Estimates, from a fitted model

compound | ML-estimated photoelectric work function [eV]
TlBi0.91Gd0.09Te2 = 4.7
KAsP2S6 = 5.0
LaEu2 = 2.6
TlSb3N3Br3Cl6 = 5.2
LaB6.01N0.08 = 2.9
stannous metaphosphate = 5.1
Sn3Lu8O8 = 3.3
La0.41Sr0.59B6 = 2.6
La0.5Ca0.5B6 = 2.8
PbSn1.18P0.82Te4 = 5.0
Ga0.75Pt0.25 = 4.4
Be2Si = 4.7
Te2H13C2N2Cl7 = 5.1
Hf0.9B1.97Pt0.1 = 4.3
V0.03Ti0.99Te2 = 5.2
Cu12Al7 = 4.6